Within ML-r2SCAN meta-GGA, intermetallic Hf3Fe4Ga [Pmmm, No. 47] is found to have an optical absorption per unit volume of a small spherical particle in water between 400 and 700 nm of 12.0 μm²/μm³.